Calculated results with some random noise added

Task: estimate the approximate HSE06 result for a Sn atom occupying a Hf site beside Sn at a Hf site in monoclinic HfO2.
Answer: 0/-2 charge-state transition energy above the VBM 4.59 eV

Task: estimate the approximate HSE06 result for one Ge atom in place of a host Si atom directly beside a vacant Si site in 4H-SiC (remark: Ge_Si–v_Si(0) can rearrange into a lower defect; Ge_Si–v_Si can rearrange into a lower defect).
Answer: 0/-1 level, VBM-referenced 0.93 eV